ML-r2SCAN meta-GGA gives Ra3Sc2UO9 (space group P-3m1) an ε∞ (r2SCAN) of 4.54. ML-evGW0 predicts that YAsO4 (space group P2_1/c) has a predicted energy band gap of 7.47 eV. ML-HSE06+SOC gives InAs0.5625P0.4375/Hg0.6875Mg0.3125S0.25Se0.75 on InP(001) (remark: this method failed a lab check) a conduction band discontinuity ΔEc (positive if higher in Hg0.6875Mg0.3125S0.25Se0.75) of -0.42 eV. ML-r2SCAN+rVV10 predicts that a-B0.65Sn0.35O1.675 (remark: a learned potential made the glass) has an E of 64 GPa. ML-r2SCAN with HSE06's shift gives amorphous Ta58Al27P8Zr7 oxide (remark: a learned potential made the glass; this method failed a lab check) a predicted Tauc optical gap of 4.86 eV. ML-r2SCAN+rVV10 gives the SiC(110) (zinc blende structure)–Ca(111) interface (remark: this method failed a lab check) a work of separation of 2.39 J m⁻². ML-HSE06 hybrid DFT gives Cu2CrTe4 (space group I-42m) a predicted energy band gap of 0.00 eV. ML-r2SCAN meta-GGA gives Sc5MgIn4 (space group P4/mmm) a plasma frequency ωp of 3.01 eV.